These calculated values have been blurred a little, so none is exact.

Approximate PBE0 | F on O's site next to Y on Hf's site in HfO2 (Pca21) | E_bind (F_O• + Y_Hf× ⇌ (F_O–Y_Hf)•, positive means attraction) | 0.30 eV
At the approximate HSE06 level, the E_bind (neutral defects, positive means attraction) for a C–Sc defect pair (CGa–ScGa) in hexagonal gallium mononitride is 0.6 eV.
The approximate HSE06 data give the E_bind (n-type limit, EF = Ec, positive means attraction) for a Ga–K defect pair (GaSn–KSn) in alpha-tin(II) oxide (P4/nmm) as about -0.1 eV.
The predicted charge-state transition level (4+/3+) referenced to the VBM for a C–Zr defect pair (CO–ZrSi) in α-quartz silicon(IV) oxide (P3₂21) (remark: C_O–Zr_Si(+4) has rearranged away from the named sites; C_O–Zr_Si(+4) may not be converged; C_O–Zr_Si(+3) has rearranged away from the named sites; C_O–Zr_Si(+3) may not be converged; the host may rearrange around C_O–Zr_Si(+4); a lower state of C_O–Zr_Si(+4) may be missing), using approximate HSE06, is about 0.56 eV.
Question: For a film of Mg₃P₂(100) on KNdS₂(101̄4), what is the W_sep in approximate r2SCAN+rVV10? Answer: about 0.4 J/m2.
For monolayer LaOCl stacked on monolayer InOBr, the conduction band offset Ec(LaOCl) − Ec(InOBr) expected from approximate r2SCAN+rVV10 with HSE06 band edges is about 2.46 eV.
Here the E_mig for 3D diffusion for Co-vacancy-assisted migration of Co-site Ti in cubic CoSi₂ (cobalt disilicide) (Fm3̄m, fluorite-type) is given by approximate r²SCAN as 2.6 eV.
Within the approximate r²SCAN approximation, the energy at the As site in bulk In₀.₂₅Ga₀.₇₅As relative to the main interface site for sulfur substituted for arsenic at the interface of In₀.₂₅Ga₀.₇₅As grown on GaAs(001) (incorporated dose: 1.56x10^14 at/cm2) takes the value -0.1 eV.
Based on approximate r2SCAN+rVV10 with HSE06 band edges, the valence band offset Ev(Sb₂Te₃) − Ev(PtTeSe) for monolayer PtTeSe stacked on monolayer Sb₂Te₃ (remark: this method failed a lab check: barrier for holes) is estimated at 0.63 eV.
Applied to a Re–H defect pair (Re_W–Hᵢ) in 2H-tungsten(IV) selenide (remark: the donor level of Re_W is probably too deep), approximate HSE06 gives the E_bind (neutral defects, positive means attraction) as 0.72 eV.
